Learned estimates of DFT results (not simulated directly)

When triclinic La₃CrGa₄CoBiO₁₅ (space group P1̄) is calculated with ML-r2SCAN+U, the me* is 6 m_e.